Estimated by a model fitted to DFT

We ran estimated DFT-HSE06 on vanadium migration by the interstitial mechanism in GeO2 in P3121 (α-quartz, charge +5) and found that its migration barrier is 1.2 eV.
We ran ML-predicted r2SCAN on S(C) diffusing via V(C) with charge 0 in SiC (3C) and found that its energy barrier for diffusion (excluding formation) is 4.14 eV.